1. ScMg8 (P6/mmm): ML-r²SCAN Young's modulus E 54 GPa
2. MnSrF6 (R-3): ML-r2SCAN+U+rVV10 Young's modulus E 29.2 GPa